Estimates from a network trained on simulations for known or invented materials

| Formula | Method | Remark | Electron injection barrier [eV] |
|---|---|---|---|
| TiB2 on Cd2SeTe(110) | ML-r²SCAN with HSE06 band edges | this method failed a lab check | -0.24 |
| silicon(110) covered by PtSn2, with Ba segregation | ML-r²SCAN with HSE06 band edges | this method failed a lab check | 0.64 |
| RuZn3 on Ga2AsSb(001) | ML-r²SCAN with HSE06 band edges | this method failed a lab check | 0.10 |
| NbC on AlAs(001) | ML-r²SCAN with HSE06 band edges | this method failed a lab check | 0.76 |
| InAlP2(110) covered by LaPt2 | ML-r²SCAN with HSE06 band edges | this method failed a lab check | 1.07 |
| silicon(111) covered by Mo3Os | ML-r²SCAN with HSE06 band edges | this method failed a lab check | 0.51 |
| AlGaN2(0001) covered by PdSn | ML-r²SCAN with HSE06 band edges | this method failed a lab check | 1.73 |
| Ga2AsSb(001) covered by TiCu | ML-r²SCAN with HSE06 band edges | this method failed a lab check | 0.01 |
| β-Ga2O3(-201) covered by Ni2In | ML-r²SCAN with HSE06 band edges | this method failed a lab check | 0.58 |
| F-terminated diamond(110) covered by Nb3Ga | ML-r²SCAN with HSE06 band edges | this method failed a lab check | 0.71 |
| CdZnTe2(001) covered by ScGa | ML-r²SCAN with HSE06 band edges | this method failed a lab check | 0.57 |
| silicon(111) covered by Sc5Pb3 | ML-r²SCAN with HSE06 band edges | this method failed a lab check | 0.21 |
| 3C-SiC(110) covered by ErZn12 | ML-r²SCAN with HSE06 band edges | this method failed a lab check; 4f levels left out | 0.76 |
| aluminum nitride (10-10) covered by HfRh | ML-r²SCAN with HSE06 band edges | this method failed a lab check | 2.60 |
| SiGe(110) covered by IrSn2 | ML-r²SCAN with HSE06 band edges | this method failed a lab check | 0.81 |
| boron arsenide (001) covered by MgGa2 | ML-r²SCAN with HSE06 band edges | this method failed a lab check | 1.21 |
| AuSb2 on SiGe(001) | ML-r²SCAN with HSE06 band edges | this method failed a lab check | 0.74 |
| LaRh2 on Ge(110) | ML-r²SCAN with HSE06 band edges | this method failed a lab check | 0.58 |
| silicon(111) covered by dicobalt silicide, with Pd segregation | ML-r²SCAN with HSE06 band edges | this method failed a lab check | 0.57 |
| LaPt5 on Si(111) | ML-r²SCAN with HSE06 band edges | this method failed a lab check | 0.68 |
| aluminum antimonide (110) covered by HfMo2 | ML-r²SCAN with HSE06 band edges | this method failed a lab check | 0.78 |
| Pd2Ga on H-terminated diamond(001) | ML-r²SCAN with HSE06 band edges | this method failed a lab check | 4.91 |
| Ti5Si3 on O-terminated diamond(001) | ML-r²SCAN with HSE06 band edges | this method failed a lab check | 3.10 |
| LaSn3 on 6H-SiC(000-1) | ML-r²SCAN with HSE06 band edges | this method failed a lab check | 2.27 |